Zr5InPb3 in P63/mcm, (10-12) surface
functional: ML-DFT-r2SCAN
surface energy: 1.4 J/m²

CdSe/In0.1875Al0.8125As0.4375P0.5625 grown on CdTe(110)
functional: ML-HSE06 with spin–orbit coupling
remark: this method failed a lab check
electron barrier from the first layer into the second: 0.2 eV

CuAl2(110)/MgO(100), coincidence cell 2
functional: ML-r2SCAN+rVV10 with HSE06 band edges
remark: this method failed a lab check
electron barrier: 2.9 eV

MoTe2 monolayer–a-Ti0.6Ge0.4O2 interface
functional: ML-r2SCAN with hybrid band edges
remark: a learned potential made the glass; this method failed a lab check
electron barrier: 0.3 eV

cubic Cs3Ge9Si14 in Pm-3, cubic
functional: ML-DFT-r2SCAN
bulk modulus: 67 GPa

Nb2Se(001)/Si(110)
functional: ML-r2SCAN+rVV10 with HSE06 band edges
remark: this method failed a lab check
electron barrier: 0.6 eV

Sr2ScCo2WO9 in R-3, neutral Sc vacancy, Sc-rich
functional: ML-r2SCAN+U
formation energy: 10.4 eV

Sr3Cu2Zn2As4 in P-3m1, As vacancy
functional: ML-r2SCAN with HSE06 band edges
remark: further charges may be stable
transition level above valence band (+1/0): 0.3 eV